Rough figures, taken from calculations and perturbed at random

α-Al2O3, C at an Al site paired with a missing O atom / approximate HSE06 (remark: a lower state of C_Al–v_O(+4) may be missing; C_Al–v_O(+4) may not be converged; C_Al–v_O(+3) may not be converged; C_Al–v_O can rearrange into a lower defect) / +4/+3 ionization level above the VBM 0.28 eV
m-HfO2, Sn on Hf's site next to interstitial Cu / approximate HSE06 / ε(+3/+2) referenced to the valence band edge 0.06 eV
α-quartz SiO2, H interstitial beside Zr in place of one Si atom / approximate HSE06 / transition level above valence band (+1/-1) 5.57 eV
wurtzite GaN, nearest-neighbor pair of a C_N substitution and B at a Ga site / approximate HSE06 (remark: B_Ga–C_N(+3) has rearranged away from the named sites) / energy of the +3/0 transition above the valence band top 0.65 eV
crystalline InGaZnO4, with Ga and Zn ordered in rows, Ga on Zn's site next to W on In's site / approximate HSE06 (remark: Ga_Zn–W_In(+4) may not be converged) / (+4/+3) level measured from the valence band maximum 2.06 eV
ZB GaAs, Ga at a site normally held by As in the first coordination shell of N at a site normally held by As / approximate HSE06 / location of ε(0/-1) above the valence band edge 0.74 eV
beta-Ga2O3, C_O-Si_Ga pair / approximate HSE06 (remark: C_O–Si_Ga(+5) may not be converged) / +5/+1 ionization level above the VBM 1.94 eV
3C-SiC, boron substituting for silicon / approximate HSE06 / 0/-1 thermodynamic level (from VBM) 0.62 eV
h-BN, V_B vacancy beside C in place of one B atom / approximate HSE06 / transition level above valence band (0/-1) 2.75 eV
bixbyite In2O3, Zn_In-H_i complex / approximate HSE06 / +1/0 level, VBM-referenced 0.25 eV